Surrogate-model predictions

| Formula | Functional | Remark | Work of separation [J/m²] |
|---|---|---|---|
| Pm-3m YAg(100) on Fm-3m LaSb(100) | ML-estimated r2SCAN+rVV10 | - | 1.6 |
| Ba₂ZnO₃(001) deposited on Cu₂GeSe₃(010) | ML-estimated r2SCAN+rVV10 | - | 0.9 |
| TaTe₄(100) deposited on PtSn₂(110) | ML-estimated r2SCAN+rVV10 | - | 0.6 |
| P4132 Mo3Al2C(100) on P63/mmc Hf2S(10-12) | ML-estimated r2SCAN+rVV10 | - | 3.9 |
| Zr₃Al₃C₅(0001) deposited on TiRu(111) | ML-estimated r2SCAN+rVV10 | - | 3.5 |
| Ia-3 Lu2O3(110) on Pnma P2O5(100) | ML-estimated r2SCAN+rVV10 | - | 0.6 |
| YF₃(111) deposited on InSb(110) | ML-estimated r2SCAN+rVV10 | - | 0.5 |
| NbIr₃(100) deposited on PbSb₂O₆(101̄2) | ML-estimated r2SCAN+rVV10 | this method failed a lab check: work of separation | 3.2 |
| LaTaO₄(100) deposited on LaGaO₃(100) | ML-estimated r2SCAN+rVV10 | - | 1.6 |
| NbC(110) covered by Ag(001) | ML-estimated r2SCAN+rVV10 | this method has passed no lab check, and failed one on pairs that react | 2.4 |
| Rh(100) deposited on SrZn₂As₂(0001) | ML-estimated r2SCAN+rVV10 | this method failed a lab check: work of separation | 2.7 |
| Immm Rb2PtS2(001) on R-3c CaCO3(10-14) | ML-estimated r2SCAN+rVV10 | - | 0.3 |
| LaAlO₃(112̄0) covered by Ru(0001) | ML-estimated r2SCAN+rVV10 | this method failed a lab check: a work of adhesion's change between two substrates | 1.5 |
| C2/m CuAl(001) on P3121 IrGe4(10-11) | ML-estimated r2SCAN+rVV10 | - | 2 |
| CuBS₂(101) deposited on RbBr(110) | ML-estimated r2SCAN+rVV10 | - | 0.5 |
| WB(110) covered by Re(0001) | ML-estimated r2SCAN+rVV10 | this method has passed no lab check, and failed one on pairs that react | 4.5 |
| TbHg(100) deposited on TiN(100) | ML-estimated r2SCAN+rVV10 | - | 2.1 |
| ZrSi₂(010) deposited on NiAs(101̄0) | ML-estimated r2SCAN+rVV10 | - | 2.8 |
| TaB(111) deposited on HoTl(111) | ML-estimated r2SCAN+rVV10 | - | 2.9 |
| P-3m1 TiTe2(0001) on I4/mmm Mn2Au(001) | ML-estimated r2SCAN+rVV10 | - | 1.4 |
| Co₂MnGa(110) deposited on InGaO₃(0001) | ML-estimated r2SCAN+rVV10 | this method failed a lab check: work of separation | 1.9 |
| Na(100) deposited on BaF₂(110) | ML-estimated r2SCAN+rVV10 | this method failed a lab check: work of separation | 0.4 |
| NbAs(001) deposited on LaYO₃(001) | ML-estimated r2SCAN+rVV10 | this method failed a lab check: work of separation | 2.6 |
| Fm-3m ZrN(100) on Pm-3m BaSnO3(100) | ML-estimated r2SCAN+rVV10 | this method failed a lab check: work of separation | 2.6 |
| Os(101̄1) deposited on TbAs(100) | ML-estimated r2SCAN+rVV10 | - | 3 |
| FePd(101) deposited on In(101) | ML-estimated r2SCAN+rVV10 | - | 2.4 |
| Ru₄Si₃(010) deposited on SrGeTeO₆(112̄0) | ML-estimated r2SCAN+rVV10 | this method failed a lab check: work of separation | 2.2 |
| Ga-terminated Ti₂GaC(0001) covered by CuZn(110) | ML-estimated r2SCAN+rVV10 | this method has passed no lab check, and failed one on pairs that react | 2.6 |
| Ta₂Se₃(101̄) deposited on Fe₂B(001) | ML-estimated r2SCAN+rVV10 | - | 1.7 |
| LiPd(101̄0) deposited on LaLuO₃(100) | ML-estimated r2SCAN+rVV10 | this method failed a lab check: work of separation | 1.4 |
| TaN(112̄0) (P6̄m2) deposited on SrCaSi(100) | ML-estimated r2SCAN+rVV10 | this method failed a lab check: work of separation | 2.2 |
| PdCoO₂(011̄2) deposited on BaSiO₃(001) | ML-estimated r2SCAN+rVV10 | this method failed a lab check: work of separation | 0.8 |